Estimated by a model fitted to DFT

strontium(111)/Ti-ended titanium silicon carbide (0001) stack
functional: ML-estimated r2SCAN+rVV10
remark: this method has passed no lab check, and failed one on pairs that react
work of separation (WoS): 1.8 J/m^2